Values estimated by a neural network for materials that may not exist.

Ca2Ag4Sn3Sb (space group P-4m2) by ML-r2SCAN → reflectance (dip in reflectance) 40.3 %
orthorhombic BaAuSnSb (space group Cmcm) by ML-r²SCAN+rVV10 → plasmonic quality −ε1/ε2 at 633 nm 0.11
ScVWO6 (space group P-421m) by ML-r²SCAN+U → magnetisation 0.005 T
monoclinic Cu2MgGeSeS3 (space group Cm) by ML-r2SCAN → largest longitudinal d 2.7 pC/N